Provenance: each value below was estimated by a machine-learned model emulating the named method, and none was calculated or measured. Some random noise has been added.

Turning to substitutional Y next to substitutional B in germanium (Ge), the ML-HSE06 association energy for neutral pair from neutral constituents (positive if bound) amounts to about 0.65 eV.
Estimated segregation energy per atom (most stable interface position minus a position inside the semiconductor) for an interface between TiAl2 and Ge(100) containing the Sc_i defect (remark: an idealized interface) (ML-r2SCAN): -2.02 eV.
With the ML-r2SCAN functional, the segregation energy (final minus initial energy as the dopant leaves the semiconductor interior for the best interface site) for an interface between Sc5Si3 and Si(111) containing C on the Si sublattice (remark: an idealized interface) works out to -1.2 eV.
Within the ML-r2SCAN approximation, the relaxed separation work for the Ta(110)/Pd2Si(10-11) stack with Cl at 0.45 monolayer coverage between the layers (remark: not checked against measurements) takes the value about 0.4 J/m2.
For the interface between Pt(111) and Ni2B(101) containing 9.4 atoms/nm² of C (remark: this method has passed no lab check, and failed one on pairs that react), the ML-r2SCAN+rVV10 film-substrate work of separation (including relaxation, with the impurity remaining on the surface where it is more stable) is about 2.87 J/m2.
For a system consisting of a Pt–H defect pair (Pt$_\text{i}$–H$_\text{O}$) in cuprite (Cu$_2$O), the ML-HSE06 pair binding energy for neutral defects (isolated defects minus complex) is 2.3 eV.
Within the ML-r2SCAN+rVV10 approximation, the impurity-modified work of separation for TaN-terminated Ta2N(10-11) coated with Ba(110), with 6.3e14 atoms/cm² of F at the boundary (remark: this method has passed no lab check, and failed one on pairs that react) takes the value 1.5 J/m2.
Note on a Cr–Co defect pair (Crᵢ–Co_Zn) in ZnTe: pair binding energy (positive if bound) for neutral defects with ML-HSE06 is about 1.78 eV.
For Si-site Cr next to Si-site vanadium in beta-Si3N4, the binding energy (positive if they attract) (between neutral defects) expected from ML-HSE06 is about 4.7 eV.
We consider a layer of Ta(110) on a substrate of TiO2-terminated SrTiO3(001) with B at an areal density of 4.0 nm^-2 sandwiched between them (remark: this method failed a lab check: a work of adhesion's change between two substrates), for which the ML-r2SCAN+rVV10 impurity-modified work of separation is 2.67 J/m2.
